ML estimates

## C2H8ONI in P-3m1
ML-r2SCAN results
intensity of the strongest IR band: 2477 km/mol

## tetragonal Al$_{4}$Au$_{3}$GaH$_{2}$ in P$\bar{4}$m2, #115, (112) facet
ML-r2SCAN results
tensile surface stress τ averaged over in-plane directions: 1.38 N/m

## CsSmSe2 in R-3m, at 300 K
ML-r2SCAN+rVV10 results
C$_{v}$-weighted anharmonic phonon linewidth as % of frequency: 1.48

## triclinic BiF$_{5}$Ge in P1, #1
ML-HSE06 results
estimated lowest direct bandgap including spin-orbit interaction: 4.47 eV

## Rb2WSe4 in Pnma
ML-r2SCAN+SOC results
spin-splitting coefficient α for conduction electrons: 0.0000 eV Å

## monoclinic AgAlSeTe in Cc, #9, temp. 300 K
ML-r2SCAN results
τ$_{median}$ of heat-conducting phonons: 12.6 ps

## Sr2AgIrPd in C2/c
ML-r2SCAN results
volume-normalized absorption cross section of a small nanosphere in water (700–1350 nm): 6.88 μm²/μm³

## monoclinic copper chromium niobium sulfide Cu$_{2}$Cr$_{3}$NbS$_{8}$ in C2, #5
ML-r2SCAN results
elastic tensor component C$_{44}$: 42.3 GPa